ML estimates for materials that may not exist (not simulated directly):

When a film of SrO (100) on LaGaO3 (001), fit 2 is calculated with ML-r²SCAN+rVV10 with HSE06 band edges, the valence band offset (SrO relative to LaGaO3) is 1.2 eV. When (NH4)2CrF5·6H2O [P-3c1] is calculated with ML-r²SCAN+U, the hole effective mass is 29 mₑ.